Estimates, from a fitted model

# ML-estimated longitudinal sound velocity [m/s]; ML-estimated bulk modulus K [GPa]; ML-estimated volume per atom [Å³ per atom]
La3P (lanthanum phosphide) | 3590, 45.1, 30.1
TiZnSb2Pt2 | 4235, 124, 19.71
In0.6Fe0.6As0.4P0.4 | 4777, 88, 17.78
GaAuF6 (gallium gold fluoride) | 3187, 29.0, 12.80
TlCl3 (thallium(III) chloride) | 2233, 12.9, 28.7
Ca2Ga4Ge3O14 | 5631, 90, 13.27
Al4Ge3 (aluminum germanide) | 5652, 72, 20.2
PrCoSb | 4107, 82, 22.4
SrH4SO6 | 4667, 40.8, 10.72
hexagonal Fe2BSe (P63/mmc) | 5242, 113, 12.05
EuI3 (europium(III) iodide) | 2296, 17.0, 39.8